Estimated by a model fitted to DFT

Task: estimate the ML-hybrid DFT (HSE06) result for a complex of Li at an interstitial site and Na substituting for Hf in monoclinic hafnium(IV) oxide (remark: shallow levels aren't counted).
Answer: transition level above valence band (+2/+1) 0.31 eV

Task: estimate the estimated DFT (r2SCAN) result for C diffusing interstitially in β-gallium sesquioxide (C2/m) (doubly positive).
Answer: migration barrier 1.17 eV

Q: What does ML-hybrid DFT (HSE06) give for O on N's site next to Sn on Al's site in wurtzite AlN (P63mc)?
A: The binding energy (positive if they attract) (O_N(+1) + Sn_Al(+1) → O_N–Sn_Al(+2)) is -0.88 eV.

Task: estimate the ML-estimated hybrid DFT (HSE06) result for a complex of Li substituting for Zn and Be substituting for Zn in zincite (zinc monoxide).
Answer: binding energy (positive if they attract) (Be_Zn(0) + Li_Zn(0) → Be_Zn–Li_Zn(0)) 0.52 eV

Q: What does ML-hybrid DFT (HSE06) give for a complex of F at an interstitial site and C substituting for O in corundum (aluminum(III) oxide)?
A: The binding energy (positive if they attract) (C_O(-2) + F_i(-1) → C_O–F_i(-3)) is -0.14 eV.

Task: estimate the ML-predicted hybrid DFT (HSE06) result for As on Si's site next to Ta on Si's site in 4H-SiC (P63mc) (remark: shallow levels aren't counted).
Answer: transition level above valence band (+2/+1) 1.81 eV

Q: What does ML-hybrid DFT (HSE06) give for Cu diffusing interstitially in zinc-blende gallium monoarsenide (F4̄3m) (net charge 0)?
A: The migration barrier is 0.3 eV.

Task: estimate the ML-estimated hybrid DFT (HSE06) result for a complex of Na at an interstitial site and Y substituting for Zr in monoclinic ordered Hf₀.₅Zr₀.₅O₂ (Pc) (an ordered alloy) (remark: shallow levels aren't counted).
Answer: transition level above valence band (0/-2) 5.39 eV

Task: estimate the ML-predicted hybrid DFT (HSE06) result for Si on Zr's site next to Te on O's site in monoclinic ZrO2 (P21/c) (remark: shallow levels aren't counted).
Answer: transition level above valence band (0/-2) 5.01 eV

Q: What does estimated hybrid DFT (HSE06) give for a complex of Sb at a substitutional site and Al at a substitutional site in cubic carbon (Fd3̄m) (remark: shallow levels aren't counted)?
A: The transition level above valence band (+1/0) is 1.77 eV.